None of the values below was calculated or measured; each is a machine-learned estimate of what the named method would yield. Some random noise has been added.

Going by surrogate HSE06, the complex binding energy (sum of the two neutral formation energies minus that of the neutral pair) for Ni substituting for Si with the Sb-on-Si substitution as its nearest neighbour in 4H-SiC should be 2.8 eV.
For the nearest-neighbour configuration of an extra Pd atom between lattice sites and substitutional P on the As site in zinc-blende AlAs, we find the surrogate HSE06 complex binding energy (sum of the two neutral formation energies minus that of the neutral pair) to be 0.6 eV.
Q: What is the surrogate HSE06 neutral-pair binding energy for a complex of the Sc_i defect and substitutional As on the Al site at nearest-neighbour separation in α-Al2O3? A: 3.1 eV.
Property: pair binding energy (neutral charge states, negative if unbound); system: the nearest-neighbour configuration of Mn occupying one Cd site and interstitial Ag in CdTe; surrogate HSE06 value: about 0.67 eV.
The surrogate HSE06 value of the binding energy for the nearest-neighbour configuration of interstitial vanadium and substitutional Li on the Zr site in ZrO2 (remark: all defects neutral) is about 7.8 eV.
Next is a defect pair in AlAs (F-43m) with Se at a site normally held by As next to substitutional Na on the Al site, where surrogate HSE06 puts the binding energy (energy released when two neutral defects form a neutral pair) at 2.7 eV.
